Estimates, from a fitted model

For each compound: ML-estimated formation enthalpy [eV/atom]; ML-estimated Debye θ [K]; ML-estimated total thermal conductivity [W/(m K)]; ML-estimated temperature of fusion [K]; ML-estimated polycrystalline bulk modulus [GPa]
Bi2Ru is 0.08 198 3.87 1045 90
IrHgSrO₄ is -1.51 272 2.11 1511 130
K₈N₈P is -0.30 268 1.76 775 27
Ba0.8633La0.0267Ir4P12 is -0.75 395 7.9 1856 160
SSb₂ is -0.18 211 1.40 832 39
PdHg₃S₂I₄ is -0.32 109 0.500 718 20
O2CoGe is -1.35 383 11.9 1331 80
Cu₆Si₆Sb is -0.03 376 25.8 1010 110
ZnKCl₃ is -1.82 200 0.89 582 17
Ca₂.₇Ba₀.₃P₂O₈ is -3.27 533 2.21 1833 100
I3N is 0.35 102 1.11 306 8
Al₈TmSr₄ is -0.32 333 13.3 1309 52
Hf₃P₄ is -1.25 351 5.2 2277 130
Nb₀.₉₄Zn₀.₀₆N is -1.15 503 25.0 2470 290
Gd2PH2Cl is -1.46 307 2.40 1441 61
SrLi₂O₂ is -2.45 550 6.4 1795 80
Nb₂MgCa₃O₉ is -3.23 559 2.33 2157 140
Ag₇AsO₆ is -0.53 200 1.04 1010 79
ErAgCs₂Cl₆ is -2.19 169 0.470 961 27
La₂Cl₅ is -2.64 226 0.95 1110 36
AgSe₂ is -0.08 186 5.9 802 56
Cs2BeCl4 is -2.16 150 0.71 744 14
Cl₁₂GdHf₃ISe is -2.01 159 0.85 863 19
BaZrSiO5 is -3.52 450 2.54 2092 100
Sb₀.₁P₀.₉ is -0.03 301 5.5 902 32
Na0.95Rb0.05YbF4 is -3.90 359 2.58 1315 68
PrHO is -2.39 380 3.15 1874 100
SiBi₂ is 0.04 138 11.4 645 39
Gd2Se2Si2 is -1.40 286 4.83 1753 71
MgSr₂N₂ is -0.76 353 2.80 1474 70
Zn₆SmRb₄ClO₉ is -2.00 297 1.52 1490 66
MnO₀.₉₉F₀.₀₁ is -2.01 509 8.4 2073 150